formula & space group & system & theory & remark & (0/-1) thermodynamic transition level above the valence band edge [eV] \\
\hline
monoclinic BaSiP$_2$O$_8$ & C2/m, no. 12 & Al$_{\mathrm{Si}}$ center & ML-HSE & further charges may be stable & 0.54 \\
rhombohedral In$_4$CdP$_4$Se & R3m, no. 160 & Mn$_{\mathrm{In}}$ center & ML-HSE & further charges may be stable & 0.25 \\
Sr2Zr3O8 & C2/m & Li on Sr's site & ML-r2SCAN with HSE06 band edges & further charges may be stable & 1.23 \\
Cs3VSe4 & Pnma & Sr on Cs's site & ML-HSE & further charges may be stable & 2.43 \\
monoclinic S$_6$H$_4$CsNO$_3$ & P2$_1$/c, no. 14 & Cl$_{\mathrm{O}}$ center & ML-DD-RSH-CAM & further charges may be stable & 3.47 \\
tetragonal WBaO$_4$ & I4$_1$/a, no. 88 & N$_{\mathrm{O}}$ center & ML-HSE & further charges may be stable & 2.67 \\
foordite (Nb$_2$SnO$_6$) & - & As$_{\mathrm{O}}$ center & ML-HSE & further charges may be stable & 1.14 \\
RbCuHgSiS4 & I-4 & P on Si's site & ML-r2SCAN with HSE06 band edges & further charges may be stable & 1.81 \\
triclinic CuOHBr & P$\bar{1}$, no. 2 & V$_{\mathrm{Cu}}$ center & ML-DD-RSH-CAM & further charges may be stable & 1.80 \\
β-TeO$_3$ & - & F$_{\mathrm{Te}}$ center & ML-HSE & further charges may be stable & 2.11 \\
tetragonal Be$_2$TeS & I$\bar{4}$2d, no. 122 & P$_{\mathrm{S}}$ center & ML-r2SCAN with HSE06 band edges & further charges may be stable & 0.76 \\
MnHfSe3 & Ama2 & Mn vacancy & ML-r2SCAN with HSE06 band edges & further charges may be stable & 0.25 \\
hexagonal CeBaN$_2$ & P6$_3$/mmc, no. 194 & V$_{\mathrm{N}}$ center & ML-r2SCAN with HSE06 band edges & further charges may be stable & 1.76 \\
triclinic In$_2$Li$_2$Se$_3$S & P1, no. 1 & V$_{\mathrm{S}}$ center & ML-r2SCAN with HSE06 band edges & further charges may be stable & 2.64 \\
Bi4GeS7 & C2/m & S vacancy & ML-r2SCAN with HSE06 band edges & further charges may be stable & 1.13 \\
tetragonal TlScAs$_2$ & P$\bar{4}$m2, no. 115 & As$_{\mathrm{i}}$ center & ML-HSE & further charges may be stable & 0.78 \\
triclinic BaAsF$_7$ & P$\bar{1}$, no. 2 & S$_{\mathrm{F}}$ center & ML-r2SCAN with HSE06 band edges & further charges may be stable & 4.21 \\
hexagonal InAs & P6$_3$mc, no. 186 & Ca$_{\mathrm{In}}$ center & ML-r2SCAN+rVV10 with HSE06 band edges & further charges may be stable & 0.02 \\
GeSiS3 & P21/c & In on Si's site & ML-HSE & further charges may be stable & 0.71 \\
In2AsP & I-42d & C on P's site & ML-HSE & further charges may be stable & 0.03 \\
tetragonal C$_{14}$H$_{12}$O$_8$Zn$_2$ & I4$_1$/a, no. 88 & Zn$_{\mathrm{C}}$ center & ML-HSE & further charges may be stable & 4.17 \\
MgHgSn2As4 & I-4 & Li on Mg's site & ML-DD-RSH-CAM & further charges may be stable & 0.00 \\
tetragonal BeCd$_4$S$_5$ & I$\bar{4}$m2, no. 119 & V$_{\mathrm{Be}}$ center & ML-HSE & further charges may be stable & 1.07 \\
monoclinic Ca$_6$Cs$_2$Si$_4$O$_{15}$ & P2/c, no. 13 & V$_{\mathrm{Si}}$ center & ML-r2SCAN with HSE06 band edges & further charges may be stable & 2.63 \\
orthorhombic CdRbCl$_3$ & Pnma, no. 62 & O$_{\mathrm{Cl}}$ center & ML-r2SCAN+rVV10 with HSE06 band edges & further charges may be stable & 2.15 \\
tetragonal NbGaSr$_2$O$_6$ & I4/m, no. 87 & Ti$_{\mathrm{Nb}}$ center & ML-r2SCAN with HSE06 band edges & further charges may be stable & 0.87 \\
orthorhombic Lu$_2$Ba$_2$Se$_5$ & Cmc2$_1$, no. 36 & Ba$_{\mathrm{i}}$ center & ML-r2SCAN with HSE06 band edges & further charges may be stable & 2.37 \\
orthorhombic Ti$_3$Ba$_4$O$_{10}$ & Fmm2, no. 42 & Rh$_{\mathrm{O}}$ center & ML-r2SCAN with HSE06 band edges & further charges may be stable & 2.49 \\
triclinic C$_{16}$H$_{22}$N$_2$O$_4$S & P1, no. 1 & C$_{\mathrm{O}}$ center & ML-DD-RSH-CAM & further charges may be stable & 4.47 \\
tetragonal BeMgSi$_2$P$_4$ & I$\bar{4}$, no. 82 & V$_{\mathrm{P}}$ center & ML-HSE & further charges may be stable & 1.48 \\
NiCrO4 & I41/a & Cr on Ni's site & ML-r2SCAN with HSE06 band edges & further charges may be stable & 2.70 \\
ZnGeAsP & Cc & C on P's site & ML-HSE & further charges may be stable & 0.02 \\